Learned estimates of DFT results for real and hypothetical materials:

At the ML-DFT (r2SCAN) level, Ba3SrNb2O9 (space group P-3m1, #164) shows an electronic permittivity of 4.31. According to ML-hybrid DFT (HSE06), Ag6TaVSe8 (space group P-4m2, #115) has an electronic permittivity of 5.02. According to ML-hybrid DFT (HSE06), Sr3Mo2O9 (space group C2/c, #15) has an electronic permittivity of 4.33. At the ML-DFT (r2SCAN) level, Bi2WO7 (space group P2, #3) shows an electronic permittivity by r2SCAN of 6.14. According to ML-hybrid DFT (HSE06), BaAg2O2 (space group I41md) has an electronic permittivity of 4.77. At the ML-DFT (r2SCAN) level, sodium fluoride (NaF) (space group P63/mmc, #194) shows an electronic permittivity of 1.86. According to ML-hybrid DFT (HSE06), CaAl2Ga2N4O (space group P-1) has an electronic permittivity of 4.32. At the ML-DFT (r2SCAN) level, BaGa2TiN4 (space group P3121) shows an electronic permittivity of 6.33. At the ML-DFT (r2SCAN) level, Bi7Nb3O18 (space group P1, #1) shows an electronic permittivity of 5.91. According to ML-DFT (r2SCAN), Cs3NSeO3 (space group R3c, #161) has an electronic permittivity of 2.76. At the ML-hybrid DFT (HSE06) level, Sc2TiO5 (space group Pnma, #62) shows an electronic permittivity of 4.51. At the ML-DFT (r2SCAN) level, Na4O(NO3)2 (space group P-4n2) shows an electronic permittivity by r2SCAN of 2.20. According to ML-hybrid DFT (HSE06), RbScPo2 (space group R-3m) has an electronic permittivity of 7.65. At the ML-DFT (r2SCAN) level, CsIO3 (space group C2/m) shows an electronic permittivity of 3.08. According to ML-DFT (r2SCAN), Cu4C4Se7S (space group Pc) has an electronic permittivity by r2SCAN of 8.2. According to ML-hybrid DFT (HSE06), CaSO4 (space group Pmn21) has an electronic permittivity of 2.54. According to ML-DFT (r2SCAN), Lu3O3Se (space group R-3, #148) has an electronic permittivity of 6.88. According to ML-hybrid DFT (HSE06), Ni3Ge2O5(OH)4 (space group P1, #1) has an electronic permittivity of 3.16. At the ML-DFT (r2SCAN) level, ordered Ba0.75Sr0.25Li2SiS4 (space group F222, #22) shows an electronic permittivity by r2SCAN of 4.27. At the ML-DFT (r2SCAN) level, K2ZnZrSe4 (space group C2/m) shows an electronic permittivity by r2SCAN of 6.33. At the ML-hybrid DFT (HSE06) level, ordered Mg0.25Cd0.75GaSb3O10 (space group R3m, #160) shows an electronic permittivity of 3.77. According to ML-DFT (r2SCAN), TiSn4O10 (space group P-421m, #113) has an electronic permittivity of 4.62. At the ML-DFT (r2SCAN) level, Cu9Ni3Mo4O24 (space group C2/c) shows an electronic permittivity by r2SCAN of 5.21. According to ML-DFT (r2SCAN), Rb7NaC8N32O16 (space group C2/c) has an electronic permittivity of 2.49.